Machine-learning estimates, not calculations

Crystal & Theory & Remark & Work of separation (WoS) [J/m²] \\
\hline
I4/mmm TiAl3(001) on P63/mmc Zr(0001) & ML-predicted r²SCAN+rVV10 & - & 3.96 \\
Fm-3m NbN(100) on C2/m Nb6C5(021) & ML-predicted r²SCAN+rVV10 & - & 2.2 \\
Pd4Se(110) [P-42_1c] on a LaGaO3(100) [Pnma] substrate & ML-predicted r²SCAN+rVV10 & this method failed a lab check: work of separation & 1.61 \\
Ru(0001) [P6_3/mmc] on a Mn2Au(001) [I4/mmm] substrate & ML-predicted r²SCAN+rVV10 & - & 4.14 \\
Pm-3m MgAu(110) on Pm-3m TiIr3(110) & ML-predicted r²SCAN+rVV10 & - & 3.35 \\
RuAs2(010) [Pnnm] on a PtAs2(110) [Pa-3] substrate & ML-predicted r²SCAN+rVV10 & - & 1.56 \\
I4/mmm TaNi2(112) on Pm-3m KMgF3(100) & ML-predicted r²SCAN+rVV10 & this method failed a lab check: work of separation & 0.95 \\
Cu3Ge(001) [Pmmn] on a LaOF(001) [P4/nmm] substrate & ML-predicted r²SCAN+rVV10 & this method failed a lab check: work of separation & 0.74 \\
Ni2Si(100) [Pnma] on an IrSi(011) [Pnma] substrate & ML-predicted r²SCAN+rVV10 & - & 3.39 \\
Ti(10-10) [P6_3/mmc] on a Tm2O2S(01-11) [P-3m1] substrate & ML-predicted r²SCAN+rVV10 & this method failed a lab check: work of separation & 2.61 \\
CaAgP(10-10) [P-62m] on a CuNbO3(110) [C2/m] substrate & ML-predicted r²SCAN+rVV10 & - & 1.38 \\
Aem2 Ta3S2(010) on F-43m AlP(100) & ML-predicted r²SCAN+rVV10 & this method failed a lab check: work of separation & 0.36 \\